ML-r²SCAN with HSE06 band edges predicts that the RuGa/Ge (110) interface (remark: this method failed a lab check) has an electron barrier of 0.6 eV. ML-r2SCAN predicts that strontium titanium oxide (P-1, triclinic) has a mean linear thermal expansion at 300 K of 8 ppm/K. ML-r²SCAN with HSE06 band edges predicts that substitutional vanadium on the Ga site in InGa<sub>3</sub>As<sub>4</sub> (I-4, tetragonal) (remark: further charges may be stable) has a transition level above valence band (+1/0) of 0.0 eV. ML-r2SCAN predicts that Ag<sub>5</sub>Sb (R32, rhombohedral) has a phonon-limited resistivity at 300 K of 13 μΩ cm.